Estimates for ideal, clean interfaces

[surrogate r2SCAN+rVV10] K2UO4(001) (I4/mmm) with a V3B4(112) (Immm) overlayer (remark: this method failed a lab check: work of separation): work of separation (WoS) = 0.66 J/m^2
[surrogate r2SCAN+rVV10] MoN(10-10) (P63mc) with a ScRh3(110) (Pm-3m) overlayer: work of separation (WoS) = 3.74 J/m^2
[surrogate r2SCAN+rVV10] Au(111) (Fm-3m) with an ErMg(110) (Pm-3m) overlayer: work of separation (WoS) = 3.19 J/m^2
[surrogate r2SCAN+rVV10] TiC(100) (Fm-3m) with a Hf(0001) (P63/mmc) overlayer: work of separation (WoS) = 3.7 J/m^2
[surrogate r2SCAN+rVV10] TiO2(101) (I41/amd) with a CuAlS2(110) (I-42d) overlayer: work of separation (WoS) = 1.27 J/m^2
[surrogate r2SCAN+rVV10] Pm-3m NbRh3(100) on Fm-3m TaC(100): work of separation (WoS) = 3.59 J/m^2
[surrogate r2SCAN+rVV10] Fd-3m ZnRh2O4(100) on Fm-3m NaBr(110): work of separation (WoS) = 0.88 J/m^2
[surrogate r2SCAN+rVV10] Rb2Se(110) (Fm-3m) with a Pd20Te7(01-12) (R-3) overlayer (remark: this method failed a lab check: work of separation): work of separation (WoS) = 0.93 J/m^2
[surrogate r2SCAN+rVV10] Pm-3m PrMg(110) on P-3m1 ZrS2(0001) (remark: this method failed a lab check: work of separation): work of separation (WoS) = 1.74 J/m^2
[surrogate r2SCAN+rVV10] AlGaN2(100) (Pmc21) [wurtzite (11-20)] with a Na2Te(110) (Fm-3m) overlayer: work of separation (WoS) = 0.49 J/m^2
[surrogate r2SCAN+rVV10] Si(110) (Fd-3m) with a MoSi2(001) (I4/mmm) overlayer (remark: this method failed a lab check: work of separation): work of separation (WoS) = 2.6 J/m^2
[surrogate r2SCAN+rVV10] I4/mcm W2B(001) on Pnma IrGe(011): work of separation (WoS) = 4.21 J/m^2
[surrogate r2SCAN+rVV10] Ni2Si(100) (Pnma) with a Pt2Ge(10-10) (P-62m) overlayer: work of separation (WoS) = 3.98 J/m^2
[surrogate r2SCAN+rVV10] I4/mmm In(101) on Imma Ca3GeO(110) (remark: this method failed a lab check: work of separation): work of separation (WoS) = 1.39 J/m^2
[surrogate r2SCAN+rVV10] SrTiO3(100) (Pm-3m) with a BaCO3(101) (Pnma) overlayer: work of separation (WoS) = 0.97 J/m^2
[surrogate r2SCAN+rVV10] Bi2Te3(0001) (R-3m) with a CuI(0001)B (P63mc) overlayer: work of separation (WoS) = 0.22 J/m^2
[surrogate r2SCAN+rVV10] AuZn(111) (Pm-3m) with a NbAs(101) (I41md) overlayer: work of separation (WoS) = 2.02 J/m^2
[surrogate r2SCAN+rVV10] P-3m1 SrMg2N2(0001) on F-43m GaN(110): work of separation (WoS) = 1.91 J/m^2
[surrogate r2SCAN+rVV10] Pm-3m TmAu(110) on P42/mnm TaO2(101): work of separation (WoS) = 2.33 J/m^2
[surrogate r2SCAN+rVV10] InAs(111)A (F-43m) with a HfB12(111) (Fm-3m) overlayer (remark: this method failed a lab check: work of separation): work of separation (WoS) = 2.02 J/m^2
[surrogate r2SCAN+rVV10] Zr9S2(001) (I41/amd) with a Mo(100) (Im-3m) overlayer: work of separation (WoS) = 4.96 J/m^2
[surrogate r2SCAN+rVV10] Sr(001) on top of LiF(001) (rock salt type) (remark: this method failed a lab check: a work of adhesion's change between two substrates): interfacial cleavage energy = 0.24 J/m^2
[surrogate r2SCAN+rVV10] RuAl(110) on top of NaTaO3(001) (orthorhombic perovskite type) (remark: this method failed a lab check: a work of adhesion's change between two substrates): interfacial cleavage energy = 1.41 J/m^2
[surrogate r2SCAN+rVV10] HfSiO4(100) (I41/amd) with a CaBr2(010) (Pnnm) overlayer: work of separation (WoS) = 0.71 J/m^2